Cu1 S2 Sb1 (space group No. 62) was studied in ML-r²SCAN+rVV10, where its estimated E$_g$^dir equals 1.03 eV.
Cs2 Pa1 Se4 Tl1 (space group No. 10) was studied in ML-r²SCAN + spin-orbit coupling, where its r2SCAN E$_g$ w/ SOC equals 0.73 eV.
Ge10H11F3O3 (space group Cc) was studied in ML-r²SCAN+rVV10, where its hole DOS mass m$_{dh}$ equals 4.6 m_0.
Cs on Be's site in BeTiO3 (space group Pnma) was studied in ML-r²SCAN, against HSE06's band edges, where its energy separation between the deepest defect level and the nearest band edge equals 1.45 eV.